These calculated values have been blurred a little, so none is exact

The Ti(Hf)-S(O) associate in baddeleyite-type hafnia was studied in approximate HSE, where its binding energy Eb ((S(O)-Ti(Hf))[-] from S(O)[0] + Ti(Hf)[-], positive if bound) equals 0.8 eV.